crystal & space group & case & functional & surface energy [J/m²] \\
\hline
(110)-oriented Ti$_{11}$Ge$_{10}$ surface & No. 139 & - & ML-DFT (r2SCAN) & 1.54 \\
(221)-oriented AuPt$_{3}$Ru$_{4}$ surface & No. 123 & - & ML-DFT (PBEsol) & 2.18 \\
(100)-oriented Ru$_{2}$PtAl surface & No. 216 & - & ML-r2SCAN+rVV10 & 2.73 \\
VFe6Rh & P4/mmm & (112) surface & ML-DFT (r2SCAN) & 2.51 \\
(110)-oriented LiTl$_{2}$In$_{3}$Te$_{2}$Se$_{4}$ surface & No. 140 & - & ML-r2SCAN+rVV10 & 0.32 \\
(010)-oriented La$_{7}$InIr$_{8}$O$_{8}$N$_{16}$ surface & No. 8 & - & ML-DFT (r2SCAN) & 1.43 \\
(130)-oriented YCrGeO$_{5}$ surface & No. 55 & - & ML-r2SCAN+U & 1.58 \\
(401)-oriented PdGeS$_{3}$ surface & No. 12 & - & ML-DFT (r2SCAN) & 0.12 \\